A fitted model's guesses.

Calculations on a (11-23)-oriented surface of Rh$_3$Ca$_2$Li [R-3m] with ML-r²SCAN yield a work function of 3.19 eV. Calculations on the (001) surface of Y5Au4In [P4/mmm] with ML-r2SCAN+rVV10 yield a work function of 4.00 eV.